{"formula": "KSi6B27", "sg": "I-43m", "case": "(110) surface, from the bulk band edges", "xc": "ML-r2SCAN meta-GGA", "IP [eV]": 5.14}
{"formula": "Cs3OCl(110)", "sg": "Pm-3m", "case": "from the bulk band edges", "xc": "ML-HSE06 hybrid DFT", "IP [eV]": 2.05}
{"formula": "KAu", "sg": "P213", "case": "(201) surface, from the bulk band edges", "xc": "ML-r2SCAN meta-GGA", "IP [eV]": 3.21}
{"formula": "Ag2MgHfO4(010)", "sg": "Pbcn", "case": "from the bulk band edges", "xc": "ML-r2SCAN meta-GGA", "IP [eV]": 5.48}
{"formula": "RbYCdS3(010)", "sg": "Cmcm", "case": "from the bulk band edges", "xc": "ML-HSE06 hybrid DFT", "IP [eV]": 4.03}
{"formula": "Y2O2(SnN2)", "sg": "P-3m1", "case": "(10-10) slab, from the bulk band edges", "xc": "ML-r2SCAN meta-GGA", "IP [eV]": 4.85}
{"formula": "ZnHPTeO6(101)", "sg": "P21", "case": "from the bulk band edges", "xc": "ML-r2SCAN meta-GGA", "IP [eV]": 7.25}
{"formula": "KB3SeO7(110)", "sg": "P21/c", "case": "from the bulk band edges", "xc": "ML-HSE06 hybrid DFT", "IP [eV]": 7.77}
{"formula": "K4(S2)(CO3)", "sg": "Pbcn", "case": "(001) slab, from the bulk band edges", "xc": "ML-r²SCAN+rVV10", "IP [eV]": 3.48}
{"formula": "ZnSeO4", "sg": "Pnma", "case": "(013) surface, from the bulk band edges", "xc": "ML-r2SCAN meta-GGA", "IP [eV]": 8.54}
{"formula": "LiPd(SO4)2(01-12)", "sg": "P-3", "case": "from the bulk band edges", "xc": "ML-r²SCAN+U", "IP [eV]": 8.14}
{"formula": "RbYSe2(10-11)", "sg": "R-3m", "case": "from the bulk band edges", "xc": "ML-HSE06 hybrid DFT", "IP [eV]": 4.65}